formula, space group, method, "absorption cross section per particle volume (C_abs/V) for a small sphere immersed in water, 400 to 700 nm [μm²/μm³]"
Mg₄Au₃Ge, P4/mmm, ML-DFT (r2SCAN), 10.6